Estimates, from a fitted model

# ML-estimated bandgap [electron volts]; ML-estimated Debye temperature [K]; ML-estimated atomic volume Ω [Å³ per atom]; ML-estimated formation enthalpy [eV/atom]
Ca6MnC2N7 = 2.2 420 15.13 -1.0
H8AsN4Cl = 4.9 302 10.30 -0.20
SrBr2O6 = 5.3 257 16.37 -0.8
GeO1.4S0.6 = 4.2 327 17.41 -1.5
HgSe0.25S0.75 = 0.74 156 25.7 -0.23
SnPbSe3 = 0.66 167 26.7 -0.46
CdCu2GeS2.44Se1.56 = 1.7 263 21.1 -0.47
Li3InP2 = 1.8 441 17.66 -0.71
CsY0.95Er0.05CdSe3 = 2.5 171 31.0 -1.6
RbMnFeSe3 = 0.8 173 27.1 -0.9
Ba0.9Ca0.1RuO3 = 0.27 360 13.50 -2.1
KNb0.9Sb0.1O3 (space group Pm-3m) = 3.1 512 13.12 -2.7
Li2Sb8S13 = 1.6 219 23.7 -0.45
KP4Ag11O16 = 2.7 224 14.09 -1.4
Li15Zn2In7Se20 = 2.5 236 23.4 -1.1
Rh0.67O0.2S1.8 = 1.2 398 15.92 -0.54
Cr0.97Ga0.03GeTe3 = 0.39 197 27.5 -0.28
Ba3Sn0.96Bi2.04Se8 = 0.8 187 30.6 -1.2
Cs1.95K0.05AgSb = 1.3 111 41.0 -0.45
Sr0.2Ca2.8SbBO3 = 2.8 377 18.36 -2.6
ScTa2N0.8I0.2O5 = 2.6 414 12.47 -3.0
TlYb(BiSe3)2 = 0.39 151 27.7 -0.71
CoH2I2O = 2.7 160 21.1 -0.67
ZnHfN2 = 2.7 412 12.16 -1.2
Ba2GeO4 = 5.1 315 17.03 -2.8
CaYZr4N7 = 2.1 578 13.07 -1.8
Cs3Lu3Si2O10 = 5.9 322 16.14 -3.2
Ce5As2S9I3 = 2.0 219 27.0 -1.7
Ba0.99Ca0.01HfN2 = 2.1 285 17.83 -1.5
ZrBr5 = 3.0 122 33.5 -1.4
Fe2O3Se2Y2 = 1.6 305 15.93 -2.3
K1.7Tl0.3S3 = 2.1 202 27.9 -0.9